Neural-network predictions for real and hypothetical materials (not first-principles results)

Calculations on a LaScO₃/LaIn₀.₅Lu₀.₅O₃ heterostructure grown on LaScO₃(001) with an ML model of a dielectric-dependent hybrid + SOC (remark: this method failed a lab check) yield a band offset VBM(LaScO₃) − VBM(LaIn₀.₅Lu₀.₅O₃) of -0.31 eV.

With an ML model of a dielectric-dependent hybrid + SOC, we obtain for a Ba₀.₅Pb₀.₅ZrO₃/Ba₀.₅Sr₀.₅Zr₀.₇₅Sn₀.₂₅O₃ heterostructure grown on KTaO₃(001) (remark: this method failed a lab check) a band offset VBM(Ba₀.₅Pb₀.₅ZrO₃) − VBM(Ba₀.₅Sr₀.₅Zr₀.₇₅Sn₀.₂₅O₃) of 1.20 eV.

Calculations on a β-Al₀.₇₅In₀.₅Ga₀.₇₅O₃/β-(Al₀.₆₂₅Ga₀.₃₇₅)₂O₃ heterostructure grown on β-Al₀.₂₅In₀.₂₅Ga₁.₅O₃(001) with an ML model of a dielectric-dependent hybrid + SOC (remark: this method failed a lab check) yield a band offset VBM(β-Al₀.₇₅In₀.₅Ga₀.₇₅O₃) − VBM(β-Al₁.₂₅Ga₀.₇₅O₃) of 0.27 eV.

With an ML model of a dielectric-dependent hybrid + SOC, we obtain for a PbSnO₃/NaNbO₃ heterostructure grown on LSAT(001) (remark: this method failed a lab check) a band offset VBM(PbSnO₃) − VBM(NaNbO₃) of 0.83 eV.